Note: every value here is a machine-learned estimate of the named method's result; none was calculated or measured. Some random noise has been added.

Our surrogate r2SCAN+rVV10 estimate of the relaxed work of separation (cost per unit area of detaching the film, with the impurity on the more favourable face) for corundum-type Al₂O₃ (0001) covered first with 7.2 atoms/nm² of phosphorus and then with Al (001) (remark: this method failed a lab check: a work of adhesion's change between two substrates) is about 1.1 J m⁻².
The Eb (neutral defects, energy released on pairing) that surrogate HSE06 assigns to a vacancy–zinc defect pair (V_O–Zn_i) in hexagonal lanthana (No. 164) is 2.1 eV.
With exchange and correlation described by surrogate HSE06, the binding energy (positive if they attract) (between neutral defects) for Cu on Si's site next to Nb on Si's site in zinc-blende SiGe (F-43m, an ordered alloy) is 1.0 eV.
For an interstitial zinc atom in the interfacial region of HfRu (relaxed from COD 1538250)/Si (001) (remark: an idealized interface), we find the surrogate r2SCAN segregation energy (minimum dopant energy over interface sites minus its energy within the semiconductor) to be -1.99 eV.
For a layer of Ag (111) on a substrate of MoB (112) with carbon at an areal density of 10.4 nm^-2 sandwiched between them (remark: not checked against measurements), the work of separation (relaxed, with the impurity staying on whichever surface gives the lower energy) at the surrogate r2SCAN level of theory is 0.81 J m⁻².
The relaxed separation energy per unit area that surrogate r2SCAN assigns to Cu (001) on V₂C (111) with 10.1 fluorine atoms per square nanometre between them (remark: not checked against measurements) is about 0.27 J m⁻².
The interfacial segregation energy obtained with surrogate r2SCAN for TiB on Si (001) with hydrogen at an interstitial site at the interface (remark: an idealized interface) is about -1.1 eV.
Based on surrogate HSE06, the E_bind for neutral defects (energy cost of separating the pair) for the F_O–Ti_i center in cubic Sc2O3 is estimated at -0.7 eV.
The short answer is that the surrogate HSE06 E_bind for neutral pair from neutral constituents (energy released on pairing) for the Cd_B-Fe_i complex in cubic BAs (F-43m) is about 1.78 eV.
Question: For the TaYO₄/Si (001) interface with the vanadium interstitial (remark: an idealized interface; a learned potential made the glass), what is the segregation energy (minimum dopant energy over interface sites minus its energy within the semiconductor) in surrogate r2SCAN? Answer: 0.09 eV.
Checked the surrogate r2SCAN interfacial dopant segregation energy for an interface between NiP and Si (110) containing the platinum interstitial (remark: an idealized interface) and got -2.04 eV.
In this work, the pair binding energy (neutral pair from neutral constituents, isolated defects minus complex) for the Sn–W complex (Sn_Ca–W_Ca) in CaF2 (Fm-3m) at the surrogate HSE06 level is 1.1 eV.
Question: For the N_{Si}–V_{Si} center in zinc-blende SiGe (F-43m, chemically ordered alloy), what is the binding energy Eb (neutral pair from neutral constituents, > 0 is attractive) in surrogate HSE06? Answer: 0.6 eV.
Here the binding energy of the complex (neutral defects, energy cost of separating the pair) for a Zr_i-Na_Y pair in cubic yttrium(III) oxide (Ia-3, no. 206) is given by surrogate HSE06 as about 8.1 eV.
The surrogate r2SCAN+rVV10 functional places the work of separation (relaxed, with the impurity staying on whichever surface gives the lower energy) for Li₂O (111) covered first with 3.2 atoms of chlorine per square nanometre and then with Pt (111) (remark: this method failed a lab check: a work of adhesion's change between two substrates) at 0.5 J m⁻².
Question: For an extra vanadium atom between lattice sites at the Y₀.₈Ta₀.₂O₁.₇/SiGe₃ (001) interface (remark: an idealized interface; a learned potential made the glass), what is the bulk-to-interface segregation energy in surrogate r2SCAN? Answer: about -1.9 eV.
